Surrogate-model predictions

ML-estimated r2SCAN+rVV10 predicts that Pnnm FeAs2(010) on P42/mnm SnO2(100) has a work of separation W_sep of 1.11 J/m^2.
ML-estimated r2SCAN+rVV10 predicts that fcc Co (110) on a tetragonal ZnSiAs2 (110) substrate (remark: this method failed a lab check: work of separation) has a work of separation W_sep of 2.52 J/m^2.
ML-estimated r2SCAN+rVV10 gives Pm-3m Ba3SnO(110) on Pnma NaMgF3(001) (remark: this method failed a lab check: work of separation) a work of separation W_sep of 0.46 J/m^2.
ML-estimated r2SCAN+rVV10 predicts that cubic BeSe (110) on a cubic C (110) substrate has a work of separation W_sep of 1.23 J/m^2.
ML-estimated r2SCAN+rVV10 gives face-centered cubic Ni (110) on a pyrochlore Bi2Ru2O7 (100) substrate a work of separation W_sep of 2.13 J/m^2.
ML-estimated r2SCAN+rVV10 gives orthorhombic perovskite NaMgF3 (010) on a NaCl-type NaH (100) substrate a work of separation W_sep of 0.46 J/m^2.
ML-estimated r2SCAN+rVV10 gives cubic Ir (110) on an orthorhombic PtGe2 (010) substrate a work of separation W_sep of 3.63 J/m^2.
ML-estimated r2SCAN+rVV10 gives fcc Rh (111) on a cubic NbN (100) substrate a work of separation W_sep of 3.72 J/m^2.
ML-estimated r2SCAN+rVV10 predicts that rhombohedral ScAlCO (01-12) on an orthorhombic Bi2S3 (100) substrate has a work of separation W_sep of 0.61 J/m^2.
ML-estimated r2SCAN+rVV10 gives bcc Mo (110) on a trigonal Ge2Sb2Te5 (0001) substrate (remark: this method failed a lab check: work of separation) a work of separation W_sep of 2.17 J/m^2.
ML-estimated r2SCAN+rVV10 gives hexagonal MoS2 (0001) on an orthorhombic BaAu2P4 (001) substrate a work of separation W_sep of 0.31 J/m^2.
ML-estimated r2SCAN+rVV10 predicts that MAX-phase Ti2AlN (0001) on a rhombohedral KLaO2 (10-14) substrate (remark: this method failed a lab check: work of separation) has a work of separation W_sep of 0.89 J/m^2.
ML-estimated r2SCAN+rVV10 predicts that tetragonal FePd (101) on an orthorhombic TlI (010) substrate (remark: this method failed a lab check: work of separation) has a work of separation W_sep of 0.85 J/m^2.
ML-estimated r2SCAN+rVV10 gives hexagonal ScB2 (0001) on a tetragonal MoO2 (100) substrate a work of separation W_sep of 4.13 J/m^2.
ML-estimated r2SCAN+rVV10 gives P63/mmc InSe(0001) on P63/mmc K3Bi(10-10) a work of separation W_sep of 0.28 J/m^2.
ML-estimated r2SCAN+rVV10 gives Pm-3m ErMg(110) on Pm-3m BaSnO3(100) (remark: this method failed a lab check: work of separation) a work of separation W_sep of 3.41 J/m^2.
ML-estimated r2SCAN+rVV10 gives cubic PmPo (100) on a hexagonal Hf (0001) substrate a work of separation W_sep of 2.08 J/m^2.
ML-estimated r2SCAN+rVV10 gives trigonal Sb2Te (0001) on a bcc Nb (110) substrate a work of separation W_sep of 2.3 J/m^2.
ML-estimated r2SCAN+rVV10 gives the AgMg (110)/BiOCl (001) interface (remark: this method failed a lab check: a work of adhesion's change between two substrates) a work of separation W_sep of 0.44 J/m^2.
ML-estimated r2SCAN+rVV10 gives monoclinic Pt3Si (10-1) on an orthorhombic Bi2GeO5 (100) substrate (remark: this method failed a lab check: work of separation) a work of separation W_sep of 1.77 J/m^2.
ML-estimated r2SCAN+rVV10 predicts that I4/mmm WSi2(001) on C2/m NbAs2(001) has a work of separation W_sep of 3.64 J/m^2.
ML-estimated r2SCAN+rVV10 predicts that Ti(0001) on Ti-ended Ti3AlC2(0001) (312 MAX structure) (remark: this method has passed no lab check, and failed one on pairs that react) has a work of separation W_sep of 4.09 J/m^2.
ML-estimated r2SCAN+rVV10 gives F-43m BP(110) on Fm-3m Rb2S(110) a work of separation W_sep of 0.68 J/m^2.
ML-estimated r2SCAN+rVV10 gives cubic HfRu (100) on a tetragonal Ta3B2 (100) substrate a work of separation W_sep of 6.32 J/m^2.
ML-estimated r2SCAN+rVV10 gives Cmcm CrB(010) on Fm-3m MgS(100) (remark: this method failed a lab check: work of separation) a work of separation W_sep of 1.44 J/m^2.
ML-estimated r2SCAN+rVV10 gives tetragonal TaAs (103) on a trigonal Nd2O2Se (0001) substrate (remark: this method failed a lab check: work of separation) a work of separation W_sep of 1.06 J/m^2.
ML-estimated r2SCAN+rVV10 predicts that MAX-phase V2GaC (0001) on a half-Heusler DyNiSb (110) substrate (remark: this method failed a lab check: work of separation) has a work of separation W_sep of 3.2 J/m^2.
ML-estimated r2SCAN+rVV10 gives cubic LaN (100) on an orthorhombic Sr3P4 (010) substrate a work of separation W_sep of 0.67 J/m^2.
ML-estimated r2SCAN+rVV10 gives the Zn (0001)/rutile-structured SiO2 (110) interface (remark: this method failed a lab check: a work of adhesion's change between two substrates) a work of separation W_sep of 0.54 J/m^2.
ML-estimated r2SCAN+rVV10 predicts that hexagonal Ta5N6 (10-10) on a monoclinic Nb2Se3 (10-1) substrate has a work of separation W_sep of 1.79 J/m^2.
ML-estimated r2SCAN+rVV10 gives cubic BaMoO3 (111) on an orthorhombic BaBr2 (001) substrate (remark: this method failed a lab check: work of separation) a work of separation W_sep of 0.94 J/m^2.
ML-estimated r2SCAN+rVV10 predicts that the Pb (111)/ReB2 (11−20) interface (remark: this method has passed no lab check, and failed one on pairs that react) has a work of separation W_sep of 2.14 J/m^2.